Crystal	Method	Remark	Effective work function (EWF) [eV]
WLa/amorphous Al₂O₃ stack	ML-r²SCAN	a learned potential made the glass; this method failed a lab check	3.3
crystalline Zn₃Ti/amorphous Al₂O₃ stack	ML-r²SCAN	a learned potential made the glass; this method failed a lab check	3.9